Machine-learning estimates, not calculations

Ge on Ga's site next to P on Ga's site in β-Ga2O3 in C2/m was studied in estimated HSE06 (remark: shallow levels aren't counted), where its transition level below conduction band (+3/+1) equals 0.89 eV.
Within ML-predicted HSE06, the B–Ni complex (B$_\text{Hf}$–Ni$_\text{i}$) in baddeleyite-type hafnium dioxide (remark: shallow levels aren't counted) is found to have a transition level below conduction band (-2/-3) of 0.48 eV.